Learned estimates of DFT results (not calculations).

ML-r²SCAN run on Ni2RhSc3Sn3 in P-62m, no. 189 finished: elastic modulus = 145 GPa
ML-r²SCAN run on gamma-calcium sulfate in P6222, no. 180 finished: elastic modulus = 90 GPa